Please note that all values here are machine-learned estimates of the indicated method's results, not actual calculations or measurements. Some random noise has been added.

With surrogate DFT-r2SCAN, the work of separation after relaxation for the Fe(110)/PdCoO2(01-12) (delafossite structure) junction incorporating oxygen at 12.8 atoms per nm² (remark: not checked against measurements) is 0.5 J/m^2.
The predicted relaxed separation work (lower of the values for leaving the impurity on the film or on the substrate) for a layer of Ir(111) on a substrate of Si3N4(0001) (α-silicon nitride structure) with boron impurities at 1.9e14 cm⁻² sandwiched between them (remark: not checked against measurements), using surrogate DFT-r2SCAN, is 1.9 J/m^2.
According to surrogate r²SCAN+rVV10, the relaxed adhesion energy (work per area to split the interface, minimized over which surface keeps the impurity) for a layer of Os(0001) on a substrate of Pd2Si(11-21) (Fe2P structure) with 1.3e15 nitrogen atoms per square centimetre sandwiched between them (remark: this method has passed no lab check, and failed one on pairs that react) equals about 2.6 J/m^2.
Surrogate r²SCAN+rVV10 puts the relaxed work of separation for Ag(001) deposited over oxygen at 0.83 monolayer coverage on MgF2(110) (rutile structure) (remark: this method failed a lab check: a work of adhesion's change between two substrates) at 0.8 J/m^2.
With surrogate DFT-r2SCAN, the interfacial work of separation (both surfaces relaxed, impurity retained by the one that binds it more strongly) for the Os(0001)/Al2O3(0001) (corundum structure) stack with 12.8 atoms of boron per square nanometre between the layers (remark: not checked against measurements) is 1.1 J/m^2.
We report the surrogate DFT-r2SCAN relaxed work of separation (cost per unit area of detaching the film, with the impurity on the more favourable face) for Cu(001) on TiSi-terminated Ti5Si3(0001) (Mn5Si3 structure) with manganese at 0.40 monolayer coverage trapped beneath the film (remark: not checked against measurements) as about 3.0 J/m^2.
For the Hf(0001)/LiCl(001) (rock salt structure) stack with sulfur at 3.1 atoms per nm² between the layers (remark: not checked against measurements), the interfacial work of separation (both surfaces relaxed, impurity retained by the one that binds it more strongly) expected from surrogate DFT-r2SCAN is 0.4 J/m^2.
With exchange and correlation described by surrogate DFT-r2SCAN, the relaxed work of separation for Ag(111) deposited over a sheet density of 6.9e14 sulfur atoms per cm² on Ta-terminated TaB2(0001) (aluminium diboride structure) (remark: not checked against measurements) is about 0.5 J/m^2.
Evaluating the work of separation after relaxation for TaN(110) (rock salt structure) coated with Co(0001), with 2.8e14 atoms/cm² of magnesium at the boundary (remark: not checked against measurements) with surrogate DFT-r2SCAN gives 3.3 J/m^2.
System: a film of Ni(111) on ZrN(110) (rock salt structure) with a sheet density of 1.1e15 hydrogen atoms per cm² at the interface (remark: not checked against measurements); functional: surrogate DFT-r2SCAN; film-substrate work of separation (including relaxation, with the impurity remaining on the surface where it is more stable): 2.27 J/m^2.
Here the interfacial work of separation (both surfaces relaxed, impurity retained by the one that binds it more strongly) for the Ni(001)/SrO(001) (rock salt structure) junction incorporating fluorine at an areal density of 7.6 nm^-2 (remark: this method failed a lab check: a work of adhesion's change between two substrates) is given by surrogate r²SCAN+rVV10 as 1.11 J/m^2.
In this work, the relaxed adhesion energy (work per area to split the interface, minimized over which surface keeps the impurity) for Y(0001) in contact with MgO(001) (rock salt structure) across an interface containing 1.2e15 atoms/cm² of oxygen (remark: this method failed a lab check: a work of adhesion's change between two substrates) at the surrogate r²SCAN+rVV10 level is 1.0 J/m^2.
Density functional theory with surrogate r²SCAN+rVV10 puts the relaxed film-substrate work of separation for Cd(0001) deposited over phosphorus at 2.6 atoms per nm² on ZrO2(100) (polar orthorhombic hafnia structure) (remark: this method failed a lab check: a work of adhesion's change between two substrates) at about 0.51 J/m^2.
When Fe(110) in contact with Hf-terminated SrHfO3(010) (orthorhombic perovskite structure) across an interface containing 6.0 atoms/nm² of boron (remark: not checked against measurements) is treated with surrogate DFT-r2SCAN, the relaxed separation work is 1.5 J/m^2.
For a system consisting of SnO2(101) (rutile structure) coated with Pt(111), with oxygen impurities at 1.0e15 cm⁻² at the boundary (remark: this method failed a lab check: a work of adhesion's change between two substrates), the surrogate r²SCAN+rVV10 separation energy per unit area (after relaxation, impurity kept on the side that minimizes the energy) is about 1.1 J/m^2.
Within surrogate r²SCAN+rVV10, the work of separation (relaxed separated slabs minus the joined interface, per unit area, with the impurity on its preferred side) for an overlayer of Bi(0001) on ZrO2(001) (baddeleyite structure) with boron at a dose of 1.0e15 cm^-2 at the buried interface (remark: this method failed a lab check: a work of adhesion's change between two substrates) comes to 0.4 J/m^2.
